Estimates from a network trained on simulations (not calculations).

| Compound | Space group | Method | Real part of the refractive index at 589 nm with the electric field perpendicular to c |
|---|---|---|---|
| Ca$_{3}$Be$_{2}$TiTe$_{2}$As$_{6}$O$_{20}$ | P-3c1 | ML-r²SCAN shifted to the HSE06 gap | 2.03 |
| KSbCl$_{2}$F$_{4}$ | P4$_{2}$/m | ML-r²SCAN shifted to the HSE06 gap | 1.54 |
| Mg2SBr2 | R-3m | ML-r²SCAN+rVV10 shifted to the HSE06 gap | 2.05 |
| Ba$_{2}$RhO$_{3}$Cl | P4/nmm | ML-r²SCAN shifted to the HSE06 gap | 2.48 |